Properties predicted by machine learning (not simulated directly)

ML-r²SCAN run on rubidium magnesium germanide RbMg4Ge4 (I4/m, No. 87) finished: estimated band gap = 0.00 eV
an ML model of a dielectric-dependent hybrid+SOC run on La0.5Y0.5ScO3/SrTiO3 heterostructure, (001) orientation, at the in-plane lattice constant of SrSn0.25Ti0.75O3 (remark: this method failed a lab check) finished: hole barrier from the first layer into the second = -0.30 eV
ML-HSE06 run on KNaZnCl4 (P21/m) finished: estimated band gap = 5.95 eV
ML-r²SCAN run on holmium tantalum fluoride HoTaF8 (Cccm, No. 66) finished: electron effective mass = 6.9 m_e
ML-HSEsol run on Mg3BeSe4 (P-43m) finished: electronic permittivity = 4.54
ML-r²SCAN run on LaPS (Pnma, No. 62), (001)-oriented surface, from the bulk band edges finished: ionization potential = 5.15 eV
ML-HSE06 run on magnesium platinum oxide MgPt3O6 (Cmmm, No. 65) (remark: without LO-TO splitting) finished: highest zone-center phonon = 771 cm-1
ML-HSEsol run on IrMoO4 (P21) finished: formation energy = -1.48 eV/atom
ML-HSE06+SOC run on In0.6875Al0.3125As/GaSb on In0.1875Al0.8125As0.5Sb0.5(001) (remark: this method failed a lab check) finished: electron barrier from the first layer into the second = 0.60 eV
ML-r2SCAN+rVV10 with HSE06 band edges run on Nb (110)/Sr-terminated SrSnO3 (010) interface finished: electron barrier = -0.23 eV
ML-r2SCAN on a learned potential's paths run on Ca12N (P-3m1), N migration by the vacancy mechanism, path: the easiest finished: migration barrier = 1.79 eV
ML-r2SCAN+U run on BaNbFe4Mo3O17 (C2/c, No. 15) finished: hole mass = 18.7 m_e